formula, space group, case, theory, remark, result
(0001)-oriented RhCo2Mo surface, "P3m1, #156", -, ML-r2SCAN meta-GGA, -, specific surface energy 2.14 J/m^2
Rh3Pt8Ni4Co3, "P-3m1, #164", -, ML-r2SCAN meta-GGA, -, bulk modulus K 239 GPa
Fd-3m ScNi2(100) on Pnnm CaCl2(010), -, -, ML-r2SCAN+rVV10 with HSE06 band edges, this method failed a lab check, Schottky barrier to the conduction band 2.28 eV
ZrSe3(001) (P2_1/m)/Ba2PbO4(112) (I4/mmm) interface, -, -, ML-r2SCAN+rVV10 with HSE06 band edges, -, VBO (film − the substrate) 0.61 eV
AgYSe2, "P2_12_12_1, #19", Zr at the Y position, ML-HSE06 hybrid DFT, further charges may be stable, transition level ε(+/0) measured from the VBM 1.36 eV
CaGa9ZrO18B, "P6_3/m, #176", -, ML-r2SCAN meta-GGA, -, effective mass of holes 7.4 m₀
AlMn2La2Na2O10, "I4/mmm, #139", -, ML-HSE06 hybrid DFT, -, predicted bandgap energy 0.00 eV
AuGa4In3Cr2S14, "Pbcn, #60", -, ML-r2SCAN meta-GGA, -, electron effective mass m* 2.24 m₀